# Values estimated by a neural network for possibly hypothetical materials (not first-principles results)

Calculations on Na$_{2}$CdSiS$_{4}$ in No. 121 with ML-r2SCAN meta-GGA yield a refractive index of 2.09.